amorphous Cu61Sr30Al9 oxide
functional: ML-DFT (r2SCAN)
remark: a learned potential made the glass
low-frequency dielectric constant: 12

a-Zr–Hf–O–N (27.8 at.% Zr, 6.5 at.% Hf, 59.8 at.% O and 5.9 at.% N)
functional: ML-DFT (r2SCAN)
remark: a learned potential made the glass
low-frequency dielectric constant: 24

amorphous Ge29Ga13Se58
functional: ML-DFT (r2SCAN)
remark: a learned potential made the glass
low-frequency dielectric constant: 14

a-Zn–Hf–O (35.7 at.% Zn, 9.5 at.% Hf and 54.8 at.% O)
functional: ML-DFT (r2SCAN)
remark: a learned potential made the glass
low-frequency dielectric constant: 15

amorphous As45Ga29Hf26 oxide
functional: ML-DFT (r2SCAN)
remark: a learned potential made the glass
low-frequency dielectric constant: 11

a-Ti–La–Al–O (23.3 at.% Ti, 7.4 at.% La, 4.6 at.% Al and 64.7 at.% O)
functional: ML-DFT (r2SCAN)
remark: a learned potential made the glass
low-frequency dielectric constant: 25

amorphous Lu53Te24Al17Nb6 oxide
functional: ML-DFT (r2SCAN)
remark: a learned potential made the glass
low-frequency dielectric constant: 15

a-Si–La–O–N (25.5 at.% Si, 12.5 at.% La, 46.5 at.% O and 15.5 at.% N)
functional: ML-DFT (r2SCAN)
remark: a learned potential made the glass
low-frequency dielectric constant: 12

amorphous Ge42Sb19S27Se12
functional: ML-DFT (r2SCAN)
remark: a learned potential made the glass
low-frequency dielectric constant: 22

a-Si–La–O–N (22.8 at.% Si, 17.2 at.% La, 37.2 at.% O and 22.8 at.% N)
functional: ML-DFT (r2SCAN)
remark: a learned potential made the glass
low-frequency dielectric constant: 16

a-SnGeTeSe (atomic ratio Sn:Ge:Te:Se = 9:12:28:51)
functional: ML-DFT (r2SCAN)
remark: a learned potential made the glass
low-frequency dielectric constant: 16

a-Si–Al–Y–O (26.1 at.% Si, 7.7 at.% Al, 1 at.% Y and 65.2 at.% O)
functional: ML-DFT (r2SCAN)
remark: a learned potential made the glass
low-frequency dielectric constant: 4.6